Estimated by a model fitted to DFT

Within ML-predicted DFT-HSE06, hafnium-site molybdenum adjacent to hafnium-site cadmium in ferroelectric orthorhombic hafnium oxide (remark: shallow levels aren't counted) is found to have a transition level below conduction band (-4/-5) of 0.55 eV.
Within ML-estimated DFT-HSE06, hafnium-site rhenium adjacent to hafnium-site magnesium in hafnon (hafnium silicate) (remark: shallow levels aren't counted) is found to have a transition level below conduction band (-2/-3) of 1.31 eV.
Zirconium-site cadmium adjacent to oxygen-site carbon in monoclinic zirconia (space group P2$_{1}$/c, no. 14) was studied in surrogate DFT-HSE06 (remark: shallow levels aren't counted), where its transition level below conduction band (+2/+1) equals 1.81 eV.
Within ML-estimated DFT-HSE06, Al on Ga's site next to O on As's site in zinc-blende GaAs (space group F-43m) (remark: shallow levels aren't counted) is found to have a transition level below conduction band (+1/-1) of 0.46 eV.
Within surrogate DFT-HSE06, an aluminum monovacancy adjacent to an aluminum monovacancy in theta-alumina (remark: shallow levels aren't counted) is found to have a transition level below conduction band (-4/-5) of 3.45 eV.
Within ML-predicted DFT-HSE06, carbon-site vanadium adjacent to a carbon-on-silicon antisite defect in 4H-silicon carbide (space group P6$_{3}$mc, no. 186) (remark: shallow levels aren't counted) is found to have a transition level below conduction band (+2/+1) of 2.6 eV.
Within surrogate DFT-HSE06, a germanium substitutional adjacent to a gold substitutional in carbon (space group Fd$\bar{3}$m, no. 227) (remark: shallow levels aren't counted) is found to have a transition level below conduction band (0/-1) of 3.27 eV.
Within ML-estimated DFT-HSE06, an interstitial nickel atom adjacent to an interstitial fluorine atom in gallium nitride (remark: shallow levels aren't counted) is found to have a transition level below conduction band (0/-1) of 0.84 eV.
Within ML-predicted DFT-HSE06, Zr on Mg's site next to interstitial H in MgO (space group Fm-3m) (remark: shallow levels aren't counted) is found to have a transition level below conduction band (+1/0) of 1.07 eV.
Zirconium-site zinc adjacent to silicon-site strontium in zircon (ZrSiO$_{4}$) was studied in estimated DFT-HSE06 (remark: shallow levels aren't counted), where its transition level below conduction band (+2/+1) equals 6.08 eV.
An interstitial hydrogen atom adjacent to an interstitial iron atom in silicon was studied in ML-predicted DFT-HSE06 (remark: shallow levels aren't counted), where its transition level below conduction band (+1/0) equals 1.09 eV.
Within ML-estimated DFT-HSE06, an interstitial manganese atom adjacent to an aluminum substitutional in germanium (remark: shallow levels aren't counted) is found to have a transition level below conduction band (+1/0) of 0.22 eV.
Within ML-DFT-HSE06, Ca on Al's site next to interstitial Co in wurtzite AlN (space group P63mc) (remark: shallow levels aren't counted) is found to have a transition level below conduction band (0/-1) of 0.57 eV.
Within ML-predicted DFT-HSE06, gallium-site zirconium adjacent to gallium-site germanium in gallium phosphide (remark: shallow levels aren't counted) is found to have a transition level below conduction band (+2/+1) of 0.75 eV.
An interstitial chromium atom adjacent to cadmium-site tungsten in cadmium telluride was studied in surrogate DFT-HSE06 (remark: shallow levels aren't counted), where its transition level below conduction band (+1/0) equals 0.55 eV.
Within estimated DFT-HSE06, an interstitial manganese atom adjacent to tin-site calcium in rutile tin dioxide (space group P4$_{2}$/mnm, no. 136) (remark: shallow levels aren't counted) is found to have a transition level below conduction band (+3/+2) of 2.59 eV.
Within ML-DFT-HSE06, indium-site lanthanum adjacent to arsenic-site fluorine in CuAu-I ordered InGaAs$_{2}$ (chemically ordered alloy) (remark: shallow levels aren't counted) is found to have a transition level below conduction band (+2/+1) of 0.23 eV.
An interstitial manganese atom adjacent to indium-site magnesium in IGZO (space group P2/m, no. 10) (chemically ordered alloy) was studied in ML-predicted DFT-HSE06 (remark: shallow levels aren't counted), where its transition level below conduction band (+3/+2) equals 2.01 eV.
Within ML-predicted DFT-HSE06, zirconium-site zinc adjacent to hafnium-site copper in HZO (space group Pc, no. 7) (chemically ordered alloy) (remark: shallow levels aren't counted) is found to have a transition level below conduction band (-1/-2) of 4.23 eV.
Boron-site silicon adjacent to boron-site scandium in boron nitride (space group F$\bar{4}$3m, no. 216) was studied in ML-predicted DFT-HSE06 (remark: shallow levels aren't counted), where its transition level below conduction band (+1/-1) equals 0.55 eV.
Within ML-estimated DFT-HSE06, an oxygen-on-nitrogen antisite defect adjacent to nitrogen-site arsenic in sinoite (disilicon dinitride oxide) (remark: shallow levels aren't counted) is found to have a transition level below conduction band (+1/-1) of 2.28 eV.
An interstitial nitrogen atom adjacent to scandium-site zirconium in cubic scandium oxide (space group Ia$\bar{3}$, no. 206) was studied in ML-DFT-HSE06 (remark: shallow levels aren't counted), where its transition level below conduction band (0/-1) equals 1.82 eV.
Within surrogate DFT-HSE06, tungsten-site potassium adjacent to tungsten-site aluminum in 2H-tungsten diselenide (remark: shallow levels aren't counted) is found to have a transition level below conduction band (0/-1) of 1.08 eV.